Properties predicted by machine learning for known or invented materials (not calculations):

Calculations on BaTiO3/YAlO3 on NdYO3(001) with an ML model of a dielectric-dependent hybrid + SOC (remark: this method failed a lab check) yield a conduction band step from the first layer to the second layer of 2.96 eV.

With an ML model of a dielectric-dependent hybrid + SOC, we obtain for the interface of LaAlxY1−xO3 (x = 0.5) with PbHfxSn1−xO3 (x = 0.5) on a (001) SrSnO3 substrate (remark: this method failed a lab check) a conduction band step from the first layer to the second layer of -2.57 eV.

Calculations on BiGaO3/LaAl0.75Lu0.25O3 on NaNbO3(001) with an ML model of a dielectric-dependent hybrid + SOC (remark: this method failed a lab check) yield a conduction band step from the first layer to the second layer of 2.08 eV.

Calculations on the interface of SrSnO3 with BaxSr1−xHfO3 (x = 0.5) on a (001) LaInO3 substrate with an ML model of a dielectric-dependent hybrid + SOC (remark: this method failed a lab check) yield a conduction band step from the first layer to the second layer of 2.21 eV.

Calculations on β-Al0.5In0.25Ga1.25O3/β-Al1.5Ga0.5O3 on β-Al0.5In0.5GaO3(001) with an ML model of a dielectric-dependent hybrid + SOC (remark: this method failed a lab check) yield a conduction band step from the first layer to the second layer of 0.95 eV.

Calculations on the interface of LaScO3 with SrHfO3 on a (001) NaTaO3 substrate with an ML model of a dielectric-dependent hybrid + SOC (remark: this method failed a lab check) yield a conduction band step from the first layer to the second layer of -0.46 eV.

Calculations on the interface of KTaO3 with LaAlxIn1−xO3 (x = 0.25) on a (001) LaAl0.75In0.25O3 substrate with an ML model of a dielectric-dependent hybrid + SOC (remark: this method failed a lab check) yield a conduction band step from the first layer to the second layer of 1.99 eV.

Calculations on β-Al1.5Ga0.5O3/β-Al1.25Ga0.75O3 on β-Al0.25In0.25Ga1.5O3(010) with an ML model of a dielectric-dependent hybrid + SOC (remark: this method failed a lab check) yield a conduction band step from the first layer to the second layer of -0.18 eV.

Calculations on the interface of β-(AlxGa1−x)2O3 (x = 0.75) with β-Al0.5In0.25Ga1.25O3 on a (−201) β-Al0.75In0.25GaO3 substrate with an ML model of a dielectric-dependent hybrid + SOC (remark: this method failed a lab check) yield a conduction band step from the first layer to the second layer of -0.90 eV.

With an ML model of a dielectric-dependent hybrid + SOC, we obtain for NaTaO3/Sr0.5Pb0.5TiO3 on Ba0.5Pb0.5TiO3(001) (remark: this method failed a lab check) a conduction band step from the first layer to the second layer of -0.40 eV.

With an ML model of a dielectric-dependent hybrid + SOC, we obtain for the interface of PbSnxTi1−xO3 (x = 0.5) with BaTiO3 on a (001) K0.5Ag0.5NbO3 substrate (remark: this method failed a lab check) a conduction band step from the first layer to the second layer of -0.54 eV.

With an ML model of a dielectric-dependent hybrid + SOC, we obtain for KNb0.5Sb0.5O3/BiInO3 on LaScO3(001) (remark: this method failed a lab check) a conduction band step from the first layer to the second layer of 0.32 eV.

With an ML model of a dielectric-dependent hybrid + SOC, we obtain for the interface of KNbO3 with BaSnO3 on a (001) KTa0.5Sb0.5O3 substrate (remark: this method failed a lab check) a conduction band step from the first layer to the second layer of 0.15 eV.

With an ML model of a dielectric-dependent hybrid + SOC, we obtain for the interface of SrZrxSn1−xO3 (x = 0.75) with AgTaO3 on a (001) BiAlO3 substrate (remark: this method failed a lab check) a conduction band step from the first layer to the second layer of -1.98 eV.

Calculations on the interface of Ba0.5Pb0.5Zr0.5Sn0.5O3 with BaZrxTi1−xO3 (x = 0.25) on a (001) LaLuO3 substrate with an ML model of a dielectric-dependent hybrid + SOC (remark: this method failed a lab check) yield a conduction band step from the first layer to the second layer of -1.37 eV.

With an ML model of a dielectric-dependent hybrid + SOC, we obtain for KTa0.75Sb0.25O3/KTaO3 on BaTiO3(001) (remark: this method failed a lab check) a conduction band step from the first layer to the second layer of -0.15 eV.